Formula; Symmetry; Theory; G [GPa]
SrY₂F₈; P4/mmm; ML-r²SCAN; 38.2
TiW₃C₄; R3m; ML-r²SCAN; 249
Mg₆Mn₃Al₁₀Cr₅; Pmn2₁; ML-r²SCAN; 50
HfNi₂Cu₂; I4/mmm; ML-r²SCAN; 62
BaZnS₂; Pnma; ML-r²SCAN; 23.8
Y₃BaFe₄O₁₂; Amm2; ML-r2SCAN+U; 83
CuTi₂S₄; Pm; ML-r²SCAN; 40.5
Mn₂CrAgO₅; R3; ML-r2SCAN+U; 55
Ba₂Gd₂U₂Fe₄O₁₃; Pmma; ML-r2SCAN+U; 60
TiIrCuAl; F4̄3m; ML-r²SCAN; 58
LaIrGe; P213; ML-r²SCAN; 16.7
RhSi₂O(AsO₄)₃; P321; ML-r²SCAN; 32.9
Y₃Mn₃₆Ga₈F; R3̄m; ML-r²SCAN; 58
LiMg₂CoMn₂O₈; C222₁; ML-r2SCAN+U; 86
ordered Ba₀.₅Ca₀.₅Ga; Pmc2₁; ML-r²SCAN; 16.8
Zn₇Pt₄; P1̄; ML-r²SCAN; 48.4
Cs₂Yb₃AgI₉; Pnma; ML-r2SCAN+rVV10; 9.2
TbRu₂P₂; I4/mmm; ML-r²SCAN; 108
LaAgAuIn₂; P6₃; ML-r²SCAN; 24.7
CaRhCu₄; F4̄3m; ML-r²SCAN; 47.2
ordered CaSi₀.₅Sn₀.₂₅Ge₀.₂₅P₂; Cm; ML-r²SCAN; 27.9
KLaDyTlF₈; R3̄; ML-r²SCAN; 18.3
CeNiSn₂; Cmcm; ML-r²SCAN; 37.8
La₂MgCoN; P4/mmm; ML-r²SCAN; 39.7
La₁₆W₁₅MgSb₃₂; I4̄2m; ML-r²SCAN; 42.2
Ca3CuON2; P4/mmm; ML-r²SCAN; 61
NaBiTc2O6; R32; ML-r²SCAN; 70
Mg₁₅NiO₁₆; P4/mmm; ML-r²SCAN; 134
RbBi₂Br₇; P1̄; ML-r2SCAN+rVV10; 5.9
BaAg5Ca4; Pm-3n; ML-r²SCAN; 14.9
LiMgAl₂SbTe₃; Cm; ML-r²SCAN; 17.3
Na3Ce2NpS6; C2/m; ML-r²SCAN; 28.1